{"formula": "Mn3B4", "sg": "Immm", "xc": "ML-r2SCAN, quasi-harmonic to first order", "r²SCAN orientation-averaged coefficient of linear thermal expansion at 300 K [ppm/°C]": 7.1}
{"formula": "LaB2Co", "sg": "R-3m", "xc": "ML-r2SCAN, quasi-harmonic to first order", "r²SCAN orientation-averaged coefficient of linear thermal expansion at 300 K [ppm/°C]": 7.9}
{"formula": "Fe5CoAsP2", "sg": "R-3m", "xc": "ML-DFT-r2SCAN", "average linear thermal expansivity at T = 300 K [ppm/°C]": 14.5}
{"formula": "YScInGaN4", "sg": "Pna21", "xc": "ML-r2SCAN, quasi-harmonic to first order", "r²SCAN orientation-averaged coefficient of linear thermal expansion at 300 K [ppm/°C]": 4.3}
{"formula": "Tl2Hg4Te3S2", "sg": "Aea2", "xc": "ML-r2SCAN, quasi-harmonic to first order", "r²SCAN orientation-averaged coefficient of linear thermal expansion at 300 K [ppm/°C]": 18.4}
{"formula": "MgNiPt", "sg": "Cmcm", "xc": "ML-r2SCAN, quasi-harmonic to first order", "r²SCAN orientation-averaged coefficient of linear thermal expansion at 300 K [ppm/°C]": 12.3}
{"formula": "MgCo3C", "sg": "Pm-3m", "xc": "ML-DFT-r2SCAN", "average linear thermal expansivity at T = 300 K [ppm/°C]": 10.6}
{"formula": "Zr5Ge3B", "sg": "P63/mcm", "xc": "ML-r2SCAN, quasi-harmonic to first order", "r²SCAN orientation-averaged coefficient of linear thermal expansion at 300 K [ppm/°C]": 8.0}